Estimated by a model fitted to DFT

[ML-estimated r²SCAN+rVV10] TeO3(01-12) covered by Tc(0001) (remark: this method failed a lab check: work of separation): ideal work of separation (W_sep) = 4.86 J m-2
[ML-estimated r²SCAN+rVV10] ZrS3(001) covered by Nb3Au(100) (remark: this method failed a lab check: work of separation): ideal work of separation (W_sep) = 2.35 J m-2
[ML-estimated r²SCAN+rVV10] monoclinic BiVO4(110) covered by RuAl(110) (remark: this method failed a lab check: work of separation): ideal work of separation (W_sep) = 1.36 J m-2
[ML-estimated r²SCAN+rVV10] SrHg(110) covered by Ag3Sn(100): ideal work of separation (W_sep) = 1.52 J m-2